Estimates only: a machine-learned model predicted what each named method would give, and no value below is a calculation or measurement. Some random noise has been added.

Within the ML-estimated HSE approximation, the binding energy Eb (positive = bound) for neutral pair from neutral constituents for P on B's site next to interstitial Sc in h-BN (P63/mmc) takes the value 2.95 eV.
For a layer of Bi(0001) on a substrate of Ti-terminated Ti₂AlN(0001) with 2.5 Cl atoms per square nanometre sandwiched between them (remark: this method has passed no lab check, and failed one on pairs that react), the work of separation (relaxed separated slabs minus the joined interface, per unit area, with the impurity on its preferred side) expected from ML-estimated r2SCAN+rVV10 is 1.41 J/m^2.
For Fe on Si's site next to Ru on Si's site in zinc-blende SiGe (F-43m, an ordered alloy), the E_bind for neutral pair from neutral constituents (energy cost of separating the pair) expected from ML-estimated HSE is 0.65 eV.
System: the Sn(100)/Ta-terminated Ta₂N(0001) interface with an amount of S equivalent to 1.33 ML (remark: this method has passed no lab check, and failed one on pairs that react); functional: ML-estimated r2SCAN+rVV10; film-substrate work of separation (including relaxation, with the impurity remaining on the surface where it is more stable): about 0.8 J/m^2.
What does ML-estimated r²SCAN give for the relaxed work of separation (impurity left on the energetically preferred surface) of the Ag(001)/Ta-terminated Ta₂AlC(0001) interface after the addition of H at a coverage of 0.82 ML (remark: not checked against measurements)? 1.6 J/m^2.
Our ML-estimated HSE estimate of the pairing energy (neutral pair from neutral constituents, > 0 is attractive) for the Nb_Si-Sn_Ge associate in zinc-blende Si₀.₅Ge₀.₅ (F4̄3m, long-range-ordered alloy) is 0.1 eV.
For reference, the ML-estimated HSE overall cluster binding energy (all species neutral, positive when more stable than the fully separated parts) for a single Zn3BiV defect in diamond-cubic germanium (Fd-3m) is about 4.92 eV.
If you need the energy of segregation (dopant at the optimal interface site minus dopant in the semiconductor) for a substitutional Sb atom at the boundary between Si(100) and a film of a-Al₀.₆Si₀.₄O₁.₇ (remark: an idealized interface; a learned potential made the glass), ML-estimated r²SCAN gives about -0.3 eV.
For the interface between Au(001) and MgO(001) containing 3.8 atoms/nm² of Cr (remark: not checked against measurements), the ML-estimated r²SCAN impurity-modified work of separation is 0.5 J/m^2.
Within ML-estimated HSE, the association energy (energy released on pairing) for neutral defects for a defect pair of interstitial manganese and interstitial vanadium in antiferrodistortive TiSrO₃ comes to 2.1 eV.
The predicted Eb (positive if bound) for neutral pair from neutral constituents for the Br_O–Mnᵢ complex in hexagonal lanthanum oxide (P3̄m1), using ML-estimated HSE, is -0.48 eV.
The short answer is that the ML-estimated HSE pair binding energy (neutral defects, energy released on pairing) for the complex formed by Si incorporated on the O sublattice and Ru incorporated on the Hf sublattice (Si_{O}–Ru_{Hf}) in monoclinic HfO₂ (No. 14) is 3.6 eV.
